Machine-learning estimates, not calculations

ML-estimated r²SCAN+rVV10 gives the Zn(0001)/BeO(11−20) interface (remark: this method failed a lab check: a work of adhesion's change between two substrates) a W_sep of 0.35 J/m^2.
ML-estimated r²SCAN+rVV10 predicts that F-43m GaP(110) on Cc Cu2SnS3(010) has a W_sep of 1.73 J/m^2.
ML-estimated r²SCAN+rVV10 predicts that IrP3(100) (Im-3) with a LaPd3(100) (Pm-3m) overlayer (remark: this method failed a lab check: work of separation) has a W_sep of 2.78 J/m^2.
ML-estimated r²SCAN+rVV10 gives YB6(111) (Pm-3m) with a CoAl(111) (Pm-3m) overlayer a W_sep of 3.3 J/m^2.
ML-estimated r²SCAN+rVV10 predicts that BiI3(0001) (R-3) with an YAg(111) (Pm-3m) overlayer (remark: this method failed a lab check: work of separation) has a W_sep of 1.26 J/m^2.
ML-estimated r²SCAN+rVV10 predicts that Fd-3m Co3O4(100) on I-42d ZnGeAs2(100) has a W_sep of 2.36 J/m^2.
ML-estimated r²SCAN+rVV10 predicts that CaCd2P2(0001) (P-3m1) with a MgS(100) (Fm-3m) overlayer has a W_sep of 0.62 J/m^2.
ML-estimated r²SCAN+rVV10 predicts that HfH2(101) (I4/mmm) with a V3Sn(110) (Pm-3n) overlayer has a W_sep of 3.45 J/m^2.
ML-estimated r²SCAN+rVV10 gives TaRuSb(110) (F-43m) with a HfSi(110) (Pnma) overlayer (remark: this method failed a lab check: work of separation) a W_sep of 2.78 J/m^2.
ML-estimated r²SCAN+rVV10 predicts that KF(100) (Fm-3m) with a NiSi(011) (Pnma) overlayer (remark: this method failed a lab check: work of separation) has a W_sep of 0.59 J/m^2.
ML-estimated r²SCAN+rVV10 gives Pd(111) on NaCl(001) (rock salt structure) (remark: this method failed a lab check: a work of adhesion's change between two substrates) a W_sep of 0.59 J/m^2.
ML-estimated r²SCAN+rVV10 predicts that Fddd TiGe2(010) on Fm-3m K2O(111) (remark: this method failed a lab check: work of separation) has a W_sep of 0.48 J/m^2.
ML-estimated r²SCAN+rVV10 gives Ca(100) (Fm-3m) with a Ru(0001) (P63/mmc) overlayer a W_sep of 2.44 J/m^2.
ML-estimated r²SCAN+rVV10 predicts that AuBr(001) (P42/ncm) with an YB6(111) (Pm-3m) overlayer (remark: this method failed a lab check: work of separation) has a W_sep of 0.44 J/m^2.
ML-estimated r²SCAN+rVV10 gives the Rh(111)/Ta-ended TaB2(0001) interface (remark: this method has passed no lab check, and failed one on pairs that react) a W_sep of 6.21 J/m^2.
ML-estimated r²SCAN+rVV10 gives LaB6(111) (Pm-3m) with a K(110) (Im-3m) overlayer a W_sep of 0.84 J/m^2.
ML-estimated r²SCAN+rVV10 predicts that In(110) (I4/mmm) with a Cu6Sn5(100) (C2/c) overlayer has a W_sep of 1.26 J/m^2.
ML-estimated r²SCAN+rVV10 gives AuSn(0001) (P63/mmc) with an Ag(110) (Fm-3m) overlayer a W_sep of 2.16 J/m^2.
ML-estimated r²SCAN+rVV10 gives CsAu(110) (Pm-3m) with a NdMg2(110) (Fd-3m) overlayer (remark: this method failed a lab check: work of separation) a W_sep of 1.08 J/m^2.
ML-estimated r²SCAN+rVV10 predicts that P63/mmc Re(0001) on Fd-3m SrPd2(111) has a W_sep of 2.64 J/m^2.
ML-estimated r²SCAN+rVV10 predicts that P212121 BaGeO3(001) on Pmc21 InGaN2(110) [wurtzite (10-10)] has a W_sep of 1.47 J/m^2.
ML-estimated r²SCAN+rVV10 predicts that Nb2Se(001) (C2/m) with an Ir(100) (Fm-3m) overlayer has a W_sep of 2.96 J/m^2.
ML-estimated r²SCAN+rVV10 gives P6/mmm YCu5(0001) on Fm-3m SnF3(100) (remark: this method failed a lab check: work of separation) a W_sep of 1.55 J/m^2.
ML-estimated r²SCAN+rVV10 gives YGa2(0001) (P6/mmm) with a ScTe(10-13) (P63/mmc) overlayer a W_sep of 1.77 J/m^2.